Estimates for ideal, clean interfaces

crystal & method & remark & work of separation [J/m²] \\
\hline
Cmcm Sr3Sn2O7(100) on R-3 CaSnO3(01-12) & ML-estimated r2SCAN+rVV10 & - & 2.03 \\
P-62m Pd2Ge(10-10) on Fm-3m HoS(100) & ML-estimated r2SCAN+rVV10 & - & 1.92 \\
I4/mcm Cr5B3(101) on P63/mmc Dy(0001) & ML-estimated r2SCAN+rVV10 & - & 4.27 \\
Sb(0001) on top of layered boron nitride-structured BN(0001) & ML-estimated r2SCAN+rVV10 & this method failed its lab check & 0.24 \\